1. PdSi on InAlP2(001): ML-r²SCAN energy per unit interface area 0.74 J/m^2
2. Be7SiN6 in R-3m: ML-r²SCAN electronic dielectric permittivity εel (r2SCAN meta-GGA) 4.47
3. amorphous As58Zn42 oxide: ML-r²SCAN (remark: a learned potential made the glass) static relative permittivity εr 10.2
4. amorphous Al29Si27Mg23La21 oxide: ML-r²SCAN (remark: a learned potential made the glass) static relative permittivity εr 11.0
5. Ta2C(10-10) (P-3m1) deposited on Bi2Te2S(0001) (R-3m), coincidence cell 2: ML-r²SCAN+rVV10 with HSE06 band edges (remark: this method failed a lab check) electron injection barrier -0.59 eV
6. lanthanum orthotellurate in P2/c: ML-r²SCAN bulk modulus 119 GPa
7. BPO4(100) (I-4)/SiC2N4(110) (Pn-3m) interface: ML-r²SCAN+rVV10 with HSE06 band edges ΔEv (film relative to the substrate) -3.33 eV
8. TiCo2In2 in I4/mmm, (101) surface: ML-r²SCAN electron work function 4.12 eV
9. C4Nb2N3S3 in C2/c: ML-r²SCAN bare plasma frequency ωpl 1.37 eV
10. SnTiZrO6 in P4_2nm, (110) slab, from the bulk band edges: ML-HSE06 ionization energy 8.47 eV
11. HfSrN2 in P4/nmm, Sr_Hf–Hf_Sr double antisite, charge: 0: ML-r²SCAN E_f (close antisite pair) 2.92 eV
12. AlZnCdCuTe4 in I-4: ML-r²SCAN electron band mass 0.125 mₑ